Estimates, from a fitted model

# ML-estimated electrical resistivity [μΩ cm]; ML-estimated Debye temperature [kelvin]; ML-estimated formation enthalpy [eV atom⁻¹]
Ca2IrPt3 = 37.8, 258, -0.76
MoB12 = 28.7, 1050, -0.12
Co2CuSe4 = 272, 254, -0.38
P6/mmm Hg2Pr = 63, 173, -0.56
Pm-3n Ru4Pd3Sn13 = 57, 251, -0.33
YDy2Sb3 = 41.3, 246, -1.26
Hf11Sn8 = 118, 268, -0.54
Al2NdB2C = 39.3, 615, -0.48
Li3Mn = 42.9, 300, 0.07
TiZrInN = 51, 434, -1.16
Be0.99Ni0.01 = 5.2, 1372, -0.07
GaNaSi = 878, 305, -0.15
Fe4Ta5 = 98, 343, -0.14
Sn7Mo3 = 157, 267, -0.04
RbOs2N6 = 103, 295, 0.18
Bi0.96Sb0.04 = 94, 122, 0.00
Rh2Bi8Se = 173, 129, -0.15
C2/m Cd0.18Fe2.82Se4 = 702, 204, -0.36
Co3O = 78, 396, -0.46
Nb0.8Co0.92Mn0.08Sb = 127, 345, -0.34
BiEu3S3 = 480, 205, -1.96
Pd7Ce23Mg4 = 180, 150, -0.38
Sc0.04Y0.96In3 = 12.4, 198, -0.52
Ir2Fe2O7 = 48.0, 456, -1.21